Estimated by a model fitted to DFT

ML-r2SCAN+rVV10 predicts that a film of orthorhombic Ir3Si4(100) on rock-salt MgO(100) (remark: this method failed a lab check: work of separation) has a work of separation W_sep of 1.03 J m-2.
ML-r2SCAN+rVV10 gives a film of hexagonal Ru7B3(10-10) on hexagonal Co(10-10) a work of separation W_sep of 4.64 J m-2.
ML-r2SCAN+rVV10 gives a film of trigonal HfSe2(0001) on tetragonal SrTiN2(001) a work of separation W_sep of 0.63 J m-2.
ML-r2SCAN+rVV10 predicts that a film of cubic YZn(110) on tetragonal CuMnAs(100) has a work of separation W_sep of 2.3 J m-2.
ML-r2SCAN+rVV10 gives a film of orthorhombic PtGe2(110) on trigonal Sc2C(0001) a work of separation W_sep of 2.84 J m-2.
ML-r2SCAN+rVV10 gives a film of cubic LaTe(100) on tetragonal InGaAs2(100) [zincblende (110)] (remark: this method failed a lab check: work of separation) a work of separation W_sep of 1.02 J m-2.
ML-r2SCAN+rVV10 predicts that a film of tetragonal Sr2Nb5O9(001) on cubic ZnAl2O4(100) (remark: this method failed a lab check: work of separation) has a work of separation W_sep of 2.55 J m-2.
ML-r2SCAN+rVV10 gives Pnma Ru2Si(100) on Pm-3m CuAu3(110) a work of separation W_sep of 3.49 J m-2.
ML-r2SCAN+rVV10 predicts that a film of hexagonal Zn(0001) on tetragonal KN3(100) (remark: this method failed a lab check: work of separation) has a work of separation W_sep of 0.38 J m-2.
ML-r2SCAN+rVV10 gives P4/mmm Ba2Nb5O9(001) on Cmcm HfSi2(010) a work of separation W_sep of 1.93 J m-2.
ML-r2SCAN+rVV10 gives a film of hcp Tl(10-11) on cubic Cs2PtCl6(111) (remark: this method failed a lab check: work of separation) a work of separation W_sep of 0.41 J m-2.
ML-r2SCAN+rVV10 predicts that a film of cubic BaMoO3(100) on cubic TaC(100) has a work of separation W_sep of 1.6 J m-2.
ML-r2SCAN+rVV10 predicts that Fm-3m YB12(100) on Fd-3m LaNi2(110) has a work of separation W_sep of 3.28 J m-2.
ML-r2SCAN+rVV10 gives a film of cubic LuMg(100) on orthorhombic CaZrO3(100) (remark: this method failed a lab check: work of separation) a work of separation W_sep of 2.03 J m-2.
ML-r2SCAN+rVV10 predicts that Pm-3m HfIr3(111) on Fm-3m Pt(111) has a work of separation W_sep of 5.4 J m-2.
ML-r2SCAN+rVV10 gives P-6m2 ZrTe(11-20) on Fd-3m YRh2(100) a work of separation W_sep of 2.75 J m-2.